Estimates for ideal, clean interfaces

Calculations on P6/mmm TiB2(0001) on P63/mmc Ho(0001) with ML-r²SCAN+rVV10 yield an interface separation energy of 4.65 J/m^2.
Calculations on CaSO4(100)/GdVO4(100) with ML-r²SCAN+rVV10 yield an interface separation energy of 1.22 J/m^2.
With ML-r²SCAN+rVV10, we obtain for Fd-3m LiZn(100) on Cmcm NbB(010) an interface separation energy of 2.88 J/m^2.
With ML-r²SCAN+rVV10, we obtain for P63/mmc Dy(0001) on I4/mmm VNi3(001) an interface separation energy of 3.97 J/m^2.
Calculations on Fm-3m Co(110) on F-43m CdTe(110) with ML-r²SCAN+rVV10 (remark: this method failed a lab check: work of separation) yield an interface separation energy of 1.48 J/m^2.
With ML-r²SCAN+rVV10, we obtain for Gd2BiO2(001)/Ta3Al2C(110) an interface separation energy of 2.41 J/m^2.
Calculations on Fm-3m LaSb(100) on Pm-3m TiIr3(110) with ML-r²SCAN+rVV10 yield an interface separation energy of 2.8 J/m^2.
With ML-r²SCAN+rVV10, we obtain for Fm-3m PtIn2(111) on Fd-3m Ge(110) (remark: this method failed a lab check: work of separation) an interface separation energy of 1.47 J/m^2.
Calculations on FeSe2(101)/LaSF(101) with ML-r²SCAN+rVV10 yield an interface separation energy of 0.97 J/m^2.
With ML-r²SCAN+rVV10, we obtain for ThN(111)/Ta2C(10-10) an interface separation energy of 4.47 J/m^2.
Calculations on Fm-3m NaCl(100) on I4/mmm Ba2HfS4(001) with ML-r²SCAN+rVV10 yield an interface separation energy of 0.34 J/m^2.
Calculations on Mo(110)/TmAu(110) with ML-r²SCAN+rVV10 yield an interface separation energy of 3.3 J/m^2.